Predictions of a model fitted to DFT for materials that may not exist (not calculations).

With ML-hybrid DFT (HSE06), we obtain for SrCr2O7 in P42/nmc an electronic dielectric constant of 2.94.
Calculations on monoclinic RaMn3(P2O7)2 in No. 14 with ML-r2SCAN+U and HSE06 yield an electronic dielectric constant of 2.80.
Calculations on monoclinic Ba2CaZnAg4Se4F4 in No. 4 with ML-DFT (r2SCAN) yield an electronic dielectric constant of 5.26.
Calculations on triclinic C7H4N3OTl in No. 2 with ML-r2SCAN and r2SCAN+rVV10 yield an electronic dielectric constant of 3.59.
Calculations on rhombohedral copper scandium oxide in No. 166 with ML-r2SCAN+U+rVV10 and HSE06 yield an electronic dielectric constant of 4.83.
Calculations on triclinic NdBeCu2SbO7 in No. 2 with ML-DFT (r2SCAN) yield an electronic part of the relative permittivity at the r²SCAN level of 4.73.
With ML-DFT (r2SCAN), we obtain for H9C10N in Imma an electronic part of the relative permittivity at the r²SCAN level of 2.91.
Calculations on tetragonal AgCd2AlS4 in No. 82 with ML-r2SCAN and r2SCAN+rVV10 yield an electronic dielectric constant of 5.38.
Calculations on orthorhombic Gd2Ta2Bi2O11 in No. 44 with ML-DFT (r2SCAN) yield an electronic part of the relative permittivity at the r²SCAN level of 5.25.
With ML-r2SCAN+U and HSE06, we obtain for triclinic BaHfGeP2O8 in No. 2 an electronic dielectric constant of 3.16.
Calculations on Rb6La3NiSbS10 in P-1 with ML-r2SCAN and r2SCAN+rVV10 yield an electronic dielectric constant of 4.85.
Calculations on orthorhombic KInSe2 in No. 61 with ML-hybrid DFT (HSE06) yield an electronic dielectric constant of 4.87.
Calculations on Mn4SiO10 in P42/m with ML-hybrid DFT (HSE06) yield an electronic dielectric constant of 6.76.
With ML-DFT (r2SCAN), we obtain for monoclinic BaYAlTiO6 in No. 11 an electronic dielectric constant of 4.47.
Calculations on triclinic Sc17OsMo3O36 in No. 1 with ML-r2SCAN and HSE06 yield an electronic dielectric constant of 4.73.
With ML-hybrid DFT (HSE06), we obtain for monoclinic Ge2MoS7 in No. 3 an electronic dielectric constant of 5.67.